ML-r2SCAN+rVV10 shifted to the HSE06 gap predicts that Cs1 Gd1 Te4 (P4/nbm) has a photovoltaic efficiency limit of a 0.5 μm film from direct optical transitions of 9.8 %.